These calculated values have been blurred a little, so none is exact

approximate DFT-HSE06 gives a pair made of Al replacing Hf and N replacing O in baddeleyite-type HfO$_2$ a binding energy (E$_F$ at midgap, isolated defects minus complex) of -0.16 eV.

approximate DFT-HSE06 predicts that a pair made of C replacing S and Nb replacing Mo in 2H-MoS$_2$ has a binding energy (E$_F$ at midgap, isolated defects minus complex) of -0.09 eV.